Learned estimates of DFT results for materials that may not exist (not simulated directly)

Calculations on Au and Pt on each other's sites in Hf2Pt9Au (P4/mmm) (charge: 0) with ML-r²SCAN yield a total energy change on exchanging the positions of two nearby atoms of 0.1 eV.

With ML-r2SCAN+rVV10, we obtain for the As_Mg–Mg_As double antisite in AsBaMg (P2$_1$3) (charge: 0) a total energy change on exchanging the positions of two nearby atoms of 2.0 eV.

Calculations on Zr and Ti on each other's sites in TiZrGe (Pnma) (charge: 0) with ML-r²SCAN yield a total energy change on exchanging the positions of two nearby atoms of 0.9 eV.

With ML-r2SCAN+rVV10, we obtain for the Ba_Lu–Lu_Ba double antisite in BaLu$_2$S$_4$ (Pnma) (charge: 0) a total energy change on exchanging the positions of two nearby atoms of 2.7 eV.

With ML-r²SCAN, we obtain for B and Au on each other's sites in Au3B (Pnma) (charge: 0) a total energy change on exchanging the positions of two nearby atoms of 3.3 eV.

Calculations on Ag and Ti on each other's sites in AgTi2S4 (Fd-3m) (charge: 0) with ML-r²SCAN yield a total energy change on exchanging the positions of two nearby atoms of 1.2 eV.

With ML-r²SCAN, we obtain for the Mo_Sn–Sn_Mo double antisite in Ba$_3$Mo$_4$O$_{16}$Sn (C2) (charge: 0) a total energy change on exchanging the positions of two nearby atoms of 2.8 eV.

Calculations on the W_Al–Al_W double antisite in Al$_2$V$_5$W (P-4m2) (charge: 0) with ML-r²SCAN yield a total energy change on exchanging the positions of two nearby atoms of 0.5 eV.

With ML-r²SCAN, we obtain for the Si_Hf–Hf_Si double antisite in Hf$_3$Si (P4$_2$/n) (charge: 0) a total energy change on exchanging the positions of two nearby atoms of 3.6 eV.

With ML-r²SCAN, we obtain for the Si_Ni–Ni_Si double antisite in Fe$_5$Ni$_{14}$Si$_3$Ti$_6$ (F-43m) (charge: 0) a total energy change on exchanging the positions of two nearby atoms of 0.5 eV.

Calculations on the Cr_P–P_Cr double antisite in Cr$_3$O$_{24}$P$_6$V (P1) (charge: 0) with ML-r²SCAN yield a total energy change on exchanging the positions of two nearby atoms of 1.2 eV.

With ML-r²SCAN, we obtain for the Al_Ta–Ta_Al double antisite in AlC$_3$Fe$_{21}$Ge$_3$Ta$_4$ (Pm) (charge: 0) a total energy change on exchanging the positions of two nearby atoms of 0.2 eV.